ML-r²SCAN+rVV10 predicts that I-42d SiO2(110) on Pnma Sb2Se3(100) (remark: this method failed a lab check) has a work of separation W_sep of 0.80 J m-2.
ML-DFT (r2SCAN) gives amorphous SiO₂/HfO₂ with a mixed-oxide dipole layer (75% V, 25% Bi) (remark: a learned potential made the glass; this method failed a lab check; the HfO2 is largely crystalline) a threshold-voltage change (ΔVTH) of -0.370 V.
ML-r²SCAN+rVV10 predicts that CuRhO₂(011̄2) [R3̄m] covered by TbMg(110) [Pm3̄m] (remark: this method failed a lab check) has a work of separation W_sep of 3.58 J m-2.
ML-r²SCAN+rVV10 predicts that amorphous Hf70Ti20Mg10 oxide (remark: a learned potential made the glass) has a mass per unit volume of 8.04 g/cm3.